Bi7InV8O32 (Fm-3m), (1 1 0)-oriented surface; ML-DFT-r2SCAN; surface energy σ: 0.56 J/m²
Nb5C2 (C2/m), (2 0 1)-oriented surface; ML-DFT-r2SCAN; surface energy σ: 2.71 J/m²